Machine-learning estimates, not calculations

crystal & space group & system & theory & remark & result \\
\hline
wurtzite zinc(II) oxide & - & lithium–strontium complex (Li_{Zn}–Sr_{Zn}) & estimated hybrid DFT (HSE06) & - & complex binding energy ((Li_{Zn}-Sr_{Zn})^- formed from Li_{Zn}^- + Sr_{Zn}^0, > 0 is attractive) 0.1 eV \\
wurtzite gallium(III) nitride & - & silicon–cobalt complex (Si_{N}–Co_{i}) & ML-predicted hybrid DFT (HSE06) & - & complex binding energy ((Si_{N}-Co_{i})^2+ formed from Si_{N}^0 + Co_{i}^2+, > 0 is attractive) 1.48 eV \\
YF3 & Pnma & Ba migration by the interstitial mechanism, orthorhombic, charge +2 & ML-estimated DFT (r2SCAN) & - & migration barrier 1.75 eV \\
cadmium telluride (CdTe) & No. 216 & Ge_{i} migration, zinc-blende, +4 charge state & estimated hybrid DFT (HSE06) & - & migration barrier 1.29 eV \\
α-quartz silicon dioxide & - & niobium–tin complex (Nb_{Si}–Sn_{Si}) & ML-hybrid DFT (HSE06) & shallow levels aren't counted & (+/0) donor level above the valence band 4.39 eV \\
h-BN & P63/mmc & Si on B's site next to Y on B's site & ML-estimated hybrid DFT (HSE06) & shallow levels aren't counted & (+/0) donor level above the valence band 3.3 eV \\
zirconium dioxide (ZrO2) & No. 14 & oxygen-vacancy-assisted migration of oxygen-site carbon, monoclinic, +2 charge state & estimated DFT (r2SCAN) & - & migration barrier 2.32 eV \\
monoclinic HfO2 & P21/c & Nb on Hf's site next to W on Hf's site & ML-estimated hybrid DFT (HSE06) & - & complex binding energy ((Nb_{Hf}-W_{Hf})^3+ formed from Nb_{Hf}^+ + W_{Hf}^2+, > 0 is attractive) -0.23 eV \\
cubic indium(III) oxide & - & boron–nitrogen complex (B_{In}–N_{O}) & estimated hybrid DFT (HSE06) & shallow levels aren't counted & (4+/3+) transition level above the valence band 0.92 eV \\
indium(III) phosphide (InP) & No. 216 & phosphorus-vacancy-assisted migration of phosphorus-site chlorine, zinc-blende, +3 charge state & ML-DFT (r2SCAN) & - & migration barrier 2.19 eV \\
zinc-blende SiGe & - & arsenic–carbon complex (As_{Ge}–C_{Ge}), an ordered alloy & ML-estimated hybrid DFT (HSE06) & - & complex binding energy ((As_{Ge}-C_{Ge})^0 formed from As_{Ge}^+ + C_{Ge}^0 + e⁻, > 0 is attractive) -0.02 eV \\
tetragonal rutile stannic oxide & - & lutetium–yttrium complex (Lu_{Sn}–Y_{Sn}) & ML-estimated hybrid DFT (HSE06) & - & complex binding energy ((Lu_{Sn}-Y_{Sn})^+ formed from Lu_{Sn}^0 + Y_{Sn}^+, > 0 is attractive) 1.04 eV \\
zinc-blende ZnS & No. 216 & calcium–tantalum complex (Ca_{Zn}–Ta_{Zn}) & ML-hybrid DFT (HSE06) & - & complex binding energy ((Ca_{Zn}-Ta_{Zn})^0 formed from Ca_{Zn}^0 + Ta_{Zn}^0, > 0 is attractive) 0.12 eV \\
anatase titania & No. 141 & potassium–nitrogen complex (K_{i}–N_{i}) & ML-predicted hybrid DFT (HSE06) & - & complex binding energy ((K_{i}-N_{i})^2+ formed from K_{i}^+ + N_{i}^+, > 0 is attractive) 0.08 eV \\
zinc-blende gallium(III) arsenide & - & phosphorus–tellurium complex (P_{As}–Te_{As}) & surrogate hybrid DFT (HSE06) & - & complex binding energy (neutral pair from neutral constituents, > 0 is attractive) 0.01 eV \\
hexagonal lanthana & No. 164 & niobium–fluorine complex (Nb_{La}–F_{i}) & estimated hybrid DFT (HSE06) & shallow levels aren't counted & (-/2-) double acceptor level above the valence band 5.04 eV \\
diamond cubic Si & Fd-3m & As on Si's site next to interstitial Li & estimated hybrid DFT (HSE06) & - & complex binding energy ((As_{Si}-Li_{i})^0 formed from As_{Si}^+ + Li_{i}^+ + 2 e⁻, > 0 is attractive) 0.04 eV \\
2H-tungsten disulphide & No. 194 & vacancy–copper complex (Va_{S}–Cu_{i}) & ML-hybrid DFT (HSE06) & - & complex binding energy ((Va_{S}-Cu_{i})^- formed from Va_{S}^- + Cu_{i}^0, > 0 is attractive) 1.75 eV \\
β-Ga2O3 & C2/m & In on Ga's site next to Nb on Ga's site & ML-estimated hybrid DFT (HSE06) & - & complex binding energy ((In_{Ga}-Nb_{Ga})^0 formed from In_{Ga}^0 + Nb_{Ga}^0, > 0 is attractive) 0.04 eV \\
quartz-type germania & - & carbon–cadmium complex (C_{O}–Cd_{Ge}) & ML-hybrid DFT (HSE06) & - & complex binding energy ((C_{O}-Cd_{Ge})^- formed from C_{O}^0 + Cd_{Ge}^-, > 0 is attractive) 2.18 eV \\
HZO (HfZrO4) & No. 7 & scandium–oxygen complex (Sc_{Hf}–O_{i}), an ordered alloy & surrogate hybrid DFT (HSE06) & - & complex binding energy ((Sc_{Hf}-O_{i})^+ formed from Sc_{Hf}^- + O_{i}^2+, > 0 is attractive) 0.82 eV \\
cobalt (Co) & No. 194 & cobalt-vacancy-assisted migration of cobalt-site beryllium, hcp & surrogate DFT (r2SCAN) & - & migration barrier 0.7 eV \\
IGZO (InGaZnO4) & No. 10 & Si_{i} migration, ordered crystalline, +2 charge state & estimated hybrid DFT (HSE06) & - & migration barrier 1.36 eV \\
diamond-cubic germanium & No. 227 & fluorine–potassium complex (F_{Ge}–K_{i}) & ML-predicted hybrid DFT (HSE06) & - & complex binding energy ((F_{Ge}-K_{i})^- formed from F_{Ge}^- + K_{i}^+ + e⁻, > 0 is attractive) 1.31 eV \\
4H-silicon carbide & - & aluminum–lithium complex (Al_{C}–Li_{i}) & ML-estimated hybrid DFT (HSE06) & - & complex binding energy ((Al_{C}-Li_{i})^+ formed from Al_{C}^0 + Li_{i}^+, > 0 is attractive) 0.67 eV \\
wurtzite aluminum nitride & - & beryllium–bromine complex (Be_{Al}–Br_{N}) & surrogate hybrid DFT (HSE06) & - & complex binding energy ((Be_{Al}-Br_{N})^- formed from Be_{Al}^- + Br_{N}^0, > 0 is attractive) 1.12 eV \\
ZnSe & F-43m & Au migration by the interstitial mechanism, zinc-blende, charge +1 & surrogate DFT (r2SCAN) & - & migration barrier 0.49 eV \\
disilicon dinitride oxide (Si2N2O) & No. 36 & C_{i} migration, orthorhombic, -2 charge state & surrogate DFT (r2SCAN) & - & migration barrier 2.18 eV \\
CuAu-I ordered InGaAs2 & - & substitutional molybdenum impurity at the indium site neighboring vanadium at an interstitial site, an ordered alloy & ML-estimated hybrid DFT (HSE06) & shallow levels aren't counted & (+/0) donor level above the valence band 0.56 eV \\
aluminum oxide (Al2O3) & No. 12 & aluminum-vacancy-assisted migration of aluminum-site iron, θ-phase, -1 charge state & ML-predicted DFT (r2SCAN) & - & migration barrier 2.97 eV \\
beryllia (BeO) & No. 186 & As_{i} migration, wurtzite, +3 charge state & surrogate DFT (r2SCAN) & - & migration barrier 2.21 eV \\